Estimated by a model fitted to DFT

Calculations on LaRh2(100) grown on Hf5Te4(110) with estimated r2SCAN+rVV10 yield a W_sep of 2.27 J/m².
Calculations on Os(0001) grown on LaTe(100) with estimated r2SCAN+rVV10 yield a W_sep of 2.27 J/m².